Estimated by a model fitted to DFT

According to ML-estimated r2SCAN+rVV10, Pnnm FeAs2(010) on C2/m Ca3V2O8(11-2) has a separation work of 0.48 J/m2.

At the ML-estimated r2SCAN+rVV10 level, a V₃Ge(100)/rhenium(101̄0) junction shows a separation work of 4.82 J/m2.

According to ML-estimated r2SCAN+rVV10, Mo-terminated A15-type trimolybdenum silicide (001) with a lanthanum(001) overlayer (remark: this method has passed no lab check, and failed one on pairs that react) has an ideal work of separation (W_sep) of 2.97 J/m2.

At the ML-estimated r2SCAN+rVV10 level, a LaCu₂(101̄0)/platinum(111) junction shows a separation work of 4.09 J/m2.

At the ML-estimated r2SCAN+rVV10 level, Ta-terminated CuAl2-type ditantalum boride (001) with a rhodium(001) overlayer (remark: this method has passed no lab check, and failed one on pairs that react) shows an ideal work of separation (W_sep) of 6.15 J/m2.

At the ML-estimated r2SCAN+rVV10 level, a ZrPtGe(001)/lanthanum oxychloride (001) junction (remark: this method failed a lab check: work of separation) shows a separation work of 0.66 J/m2.

At the ML-estimated r2SCAN+rVV10 level, Fm-3m TaC(100) on I4/mcm Fe2B(001) shows a separation work of 3.72 J/m2.

At the ML-estimated r2SCAN+rVV10 level, titanium dioxide (101) (anatase type) with a zirconium(0001) overlayer (remark: this method failed a lab check: a work of adhesion's change between two substrates) shows an ideal work of separation (W_sep) of 2.72 J/m2.

According to ML-estimated r2SCAN+rVV10, a Mo₃Te₄(101̄1)/HgIn(011̄2) junction has a separation work of 0.88 J/m2.

At the ML-estimated r2SCAN+rVV10 level, a MnPd(001)/ScPd₃(110) junction shows a separation work of 3.77 J/m2.

At the ML-estimated r2SCAN+rVV10 level, a calcium hydride iodide (001)/Sb₂AsS₂(201̄) junction shows a separation work of 0.25 J/m2.

At the ML-estimated r2SCAN+rVV10 level, a silver thiophosphate (010)/Cu₂MgSiSe₄(010) junction shows a separation work of 0.66 J/m2.

According to ML-estimated r2SCAN+rVV10, a TiTc(111)/silver subfluoride (101̄0) junction has a separation work of 3.19 J/m2.

At the ML-estimated r2SCAN+rVV10 level, a hafnium ditelluride (0001)/Sc₅Si₃(0001) junction shows a separation work of 1.46 J/m2.

According to ML-estimated r2SCAN+rVV10, germanium dioxide (0001) (quartz type) with a hafnium(0001) overlayer (remark: this method failed a lab check: a work of adhesion's change between two substrates) has an ideal work of separation (W_sep) of 1.86 J/m2.

At the ML-estimated r2SCAN+rVV10 level, a titanium monosilicide (110)/Y₂BiO₂(101) junction shows a separation work of 1.37 J/m2.

According to ML-estimated r2SCAN+rVV10, Fd-3m LiGa(100) on Pnma NiSi(111) has a separation work of 2.5 J/m2.

According to ML-estimated r2SCAN+rVV10, I41md NbAs(001) on R-3c Al2O3(0001) (remark: this method failed a lab check: work of separation) has a separation work of 1.99 J/m2.

According to ML-estimated r2SCAN+rVV10, a ruthenium aluminide (100)/RbTmS₂(101̄4) junction (remark: this method failed a lab check: work of separation) has a separation work of 2.08 J/m2.

At the ML-estimated r2SCAN+rVV10 level, Pm-3m FeCo(110) on Fm-3m MgSe(100) (remark: this method failed a lab check: work of separation) shows a separation work of 1.28 J/m2.

At the ML-estimated r2SCAN+rVV10 level, a CoPt(100)/nickel carbide (101̄4) junction shows a separation work of 4.6 J/m2.

According to ML-estimated r2SCAN+rVV10, a CaAg(010)/magnesium hydride (101) junction (remark: this method failed a lab check: work of separation) has a separation work of 0.88 J/m2.

At the ML-estimated r2SCAN+rVV10 level, a cesium(110)/magnesium diboride (101̄1) junction shows a separation work of 0.7 J/m2.

According to ML-estimated r2SCAN+rVV10, a titanium nitride (100)/tin selenide (010) (Cmcm) junction (remark: this method failed a lab check: work of separation) has a separation work of 0.98 J/m2.